{"compound": "Nb (columbium)", "space_group": "#229", "system": "dilute Cu impurity", "method": "ML-DFT (r2SCAN)", "heat of solution from its element [eV]": 0.5}